{"compound": "CaLaInSn", "space_group": "Pmmm, orthorhombic", "method": "ML-r²SCAN", "interband ε2 (5 eV)": 6.75}
{"compound": "Zr3Ta2W2S12", "space_group": "C2/m, monoclinic", "method": "ML-r2SCAN+rVV10", "cohesive energy [eV/atom]": 6.00}
{"compound": "Ba2NiTc", "space_group": "R3m, rhombohedral", "method": "ML-r2SCAN+rVV10", "reflectance (650 nm) [%]": 48.5}
{"compound": "YPt2GaSi", "space_group": "Cmm2", "method": "ML-r²SCAN", "reflectance (450 nm) [%]": 39.9}
{"compound": "BaLa2BeO5", "space_group": "P21/c, monoclinic", "method": "ML-r²SCAN", "elastic constant (C12) [GPa]": 80}
{"compound": "La4Pd7As6", "space_group": "Im-3m, cubic", "method": "ML-r²SCAN", "interband ε2 (1.25 eV)": 18.3}
{"compound": "C20H24Cd2Cl4N2O4", "space_group": "P-1, triclinic", "method": "ML-r2SCAN+rVV10", "elastic constant (C13) [GPa]": 12}
{"compound": "Ba2ZnSeO6", "space_group": "P21, monoclinic", "method": "ML-DD-r2SCANH with spin-orbit coupling", "excess of the least direct gap over the band gap by DD-r2SCANH [eV]": 0.011}
{"compound": "Sr2Au7Sc", "space_group": "R3m", "method": "ML-r²SCAN", "cohesive energy with spin-orbit coupling [eV/atom]": 3.94}
{"compound": "Hf4Cu3B8", "space_group": "P-4m2, tetragonal", "method": "ML-r²SCAN", "reflectance (633 nm) [%]": 50.7}
{"compound": "Rb2CdPBr", "space_group": "P21/m, monoclinic", "method": "ML-r2SCAN+rVV10", "hole mass (along c) [m_e]": 5.4}
{"compound": "TiSbS4", "space_group": "C2/m", "method": "ML-r2SCAN+rVV10", "cohesive energy with spin-orbit coupling [eV/atom]": 4.16}
{"compound": "CoNbTe4", "space_group": "P2/m, monoclinic", "method": "ML-r2SCAN+rVV10", "density [g/cm³]": 7.12}
{"compound": "KAgNpCl6", "space_group": "C2, monoclinic", "method": "ML-r2SCAN+U+rVV10 shifted to the HSE06 gap", "estimated onset above band gap [eV]": 0.074}
{"compound": "C12H8Ag2FeN8", "space_group": "C2/c", "method": "ML-r2SCAN+rVV10", "cohesive energy [eV/atom]": 5.06}
{"compound": "CaMnO2Br", "space_group": "C2/m, monoclinic", "method": "ML-r2SCAN+U shifted to the HSE06 gap", "efficiency of an ideal solar cell 0.5 μm thick by direct absorption [%]": 3.3}